Properties predicted by machine learning for real and hypothetical materials (not first-principles results)

When a-Al₂₄Si₁₇.₄O₃₄N₂₄.₆ is calculated with ML-r2SCAN+rVV10 (remark: a learned potential made the glass), the formation energy per atom is -2.3 eV atom⁻¹.
We ran ML-DFT (r2SCAN) on amorphous Ni-Nb-B-Ta alloy (11 at.% Nb, 9 at.% B and 4 at.% Ta, balance Ni) (remark: a learned potential made the glass) and found that its formation energy per atom is -0.1 eV atom⁻¹.
When amorphous boron magnesium silicon oxide (B₀.₆₄Mg₀.₂₃Si₀.₁₃O₁.₄₅) is calculated with ML-r2SCAN+rVV10 (remark: a learned potential made the glass), the formation energy per atom is -2.7 eV atom⁻¹.
When a-SiC₀.₁₃₆ (2.293 g/cm3) is calculated with ML-r2SCAN+rVV10 (remark: a learned potential made the glass), the formation energy per atom is 0.3 eV atom⁻¹.
When a-Si₃O₂ (2.299 g/cm3) is calculated with ML-r2SCAN+rVV10 (remark: a learned potential made the glass), the formation energy per atom is -1.3 eV atom⁻¹.
When amorphous Co-Mg-Al-Zr alloy (31 at.% Mg, 16 at.% Al and 12 at.% Zr, balance Co) is calculated with ML-DFT (r2SCAN) (remark: a learned potential made the glass), the formation energy per atom is 0.0 eV atom⁻¹.
When amorphous Al41Si36La23 oxide is calculated with ML-r2SCAN+rVV10 (remark: a learned potential made the glass), the formation energy per atom is -3.3 eV atom⁻¹.
We ran ML-r2SCAN+rVV10 on a-Te-Si-Ge (36 at.% Si and 25 at.% Ge, balance Te) (remark: a learned potential made the glass) and found that its formation energy per atom is 0.1 eV atom⁻¹.
When amorphous Si53Y38Ca9 oxide is calculated with ML-r2SCAN+rVV10 (remark: a learned potential made the glass), the formation energy per atom is -3.4 eV atom⁻¹.
When amorphous Ga25Te53Se22 is calculated with ML-r2SCAN+rVV10 (remark: a learned potential made the glass), the formation energy per atom is -0.2 eV atom⁻¹.
When a-Se-As-In (34 at.% As and 7 at.% In, balance Se) is calculated with ML-r2SCAN+rVV10 (remark: a learned potential made the glass), the formation energy per atom is -0.1 eV atom⁻¹.
When amorphous silicon calcium phosphorus oxide (Si₀.₅₆Ca₀.₄P₀.₀₄O₁.₆₂) is calculated with ML-r2SCAN+rVV10 (remark: a learned potential made the glass), the formation energy per atom is -3.1 eV atom⁻¹.
When amorphous Fe-P-Sc-C alloy (30 at.% P, 12 at.% Sc and 9 at.% C, balance Fe) is calculated with ML-DFT (r2SCAN) (remark: a learned potential made the glass), the formation energy per atom is -0.3 eV atom⁻¹.
We ran ML-r2SCAN+rVV10 on a-Si₃₇.₅Ca₂.₈O₂₃.₃N₃₆.₄ (remark: a learned potential made the glass) and found that its formation energy per atom is -1.8 eV atom⁻¹.
When amorphous zinc aluminum germanium oxide (Zn₀.₅₅Al₀.₃₃Ge₀.₁₂O₁.₂₈₅) is calculated with ML-r2SCAN+rVV10 (remark: a learned potential made the glass), the formation energy per atom is -2.2 eV atom⁻¹.
We ran ML-r2SCAN+rVV10 on a-S-Si-Te (18 at.% Si and 9 at.% Te, balance S) (remark: a learned potential made the glass) and found that its formation energy per atom is -0.3 eV atom⁻¹.
When amorphous Si66Al18Ba16 oxide is calculated with ML-r2SCAN+rVV10 (remark: a learned potential made the glass), the formation energy per atom is -3.1 eV atom⁻¹.
We ran ML-r2SCAN+rVV10 on amorphous silicon boron aluminum zinc oxide (Si₀.₄₁B₀.₃Al₀.₁₉Zn₀.₁O₁.₆₅₅) (remark: a learned potential made the glass) and found that its formation energy per atom is -2.8 eV atom⁻¹.
We ran ML-r2SCAN+rVV10 on amorphous aluminum silicon tantalum oxide (Al₀.₆₅Si₀.₁₈Ta₀.₁₇O₁.₇₆) (remark: a learned potential made the glass) and found that its formation energy per atom is -3.1 eV atom⁻¹.
When amorphous In78Zn22 oxide is calculated with ML-r2SCAN+rVV10 (remark: a learned potential made the glass), the formation energy per atom is -1.7 eV atom⁻¹.
When amorphous Ir-Ga-Si alloy (29 at.% Ga and 5 at.% Si, balance Ir) is calculated with ML-DFT (r2SCAN) (remark: a learned potential made the glass), the formation energy per atom is -0.2 eV atom⁻¹.
When amorphous Sn64Si27Mg9 oxide is calculated with ML-r2SCAN+rVV10 (remark: a learned potential made the glass), the formation energy per atom is -2.1 eV atom⁻¹.
When amorphous Pt46Ca36B18 oxynitride with 50% N is calculated with ML-r2SCAN+rVV10 (remark: a learned potential made the glass), the formation energy per atom is -1.5 eV atom⁻¹.
We ran ML-r2SCAN+rVV10 on a-Ba-N (15 at.% N, balance Ba, 2.261 g/cm3) (remark: a learned potential made the glass) and found that its formation energy per atom is -0.2 eV atom⁻¹.
We ran ML-r2SCAN+rVV10 on a-Se-Sb-As (40 at.% Sb and 16 at.% As, balance Se) (remark: a learned potential made the glass) and found that its formation energy per atom is -0.1 eV atom⁻¹.
We ran ML-DFT (r2SCAN) on amorphous Fe-B-Mg-La alloy (25 at.% B, 17 at.% Mg and 11 at.% La, balance Fe) (remark: a learned potential made the glass) and found that its formation energy per atom is 0.1 eV atom⁻¹.
When amorphous zirconium lanthanum titanium oxide (Zr₀.₄₃La₀.₃₁Ti₀.₂₆O₁.₈₄₅) is calculated with ML-r2SCAN+rVV10 (remark: a learned potential made the glass), the formation energy per atom is -3.6 eV atom⁻¹.
When amorphous Fe-B-Zr-Al alloy (29 at.% B, 22 at.% Zr and 10 at.% Al, balance Fe) is calculated with ML-DFT (r2SCAN) (remark: a learned potential made the glass), the formation energy per atom is -0.2 eV atom⁻¹.
When a-Si-Y-Mg-O (cation ratio Si:Y:Mg = 79:16:5) is calculated with ML-r2SCAN+rVV10 (remark: a learned potential made the glass), the formation energy per atom is -3.1 eV atom⁻¹.
When a-Si₂₁.₃Al₁₆.₂B₅.₁O₂₃N₃₄.₄ is calculated with ML-r2SCAN+rVV10 (remark: a learned potential made the glass), the formation energy per atom is -1.8 eV atom⁻¹.
When a-P-Al-Y (40 at.% Al and 16 at.% Y, balance P) is calculated with ML-DFT (r2SCAN) (remark: a learned potential made the glass), the formation energy per atom is -0.8 eV atom⁻¹.
When amorphous indium germanium tungsten oxide (In₀.₆Ge₀.₂₆W₀.₁₄O₁.₈₄) is calculated with ML-r2SCAN+rVV10 (remark: a learned potential made the glass), the formation energy per atom is -1.9 eV atom⁻¹.